Surrogate-model predictions

Calculations on substitutional Ge on the Si sublattice paired with a Pt_C substitution in 4H-SiC with surrogate HSE06 yield a Fermi-level-dependent binding energy at the conduction band's bottom of 0.13 eV.
With surrogate HSE06, we obtain for Hf on O's site next to a vacancy of O in ferroelectric orthorhombic HfO2 a binding energy of the +4 complex of 0.79 eV.
With ML-HSE06, we obtain for one W atom in place of a host Al atom next to Li occupying one Al site in α-Al2O3 a binding energy (attraction positive) for Li_Al(-2) + W_Al(+1) → Li_Al–W_Al(-1) of 1.09 eV.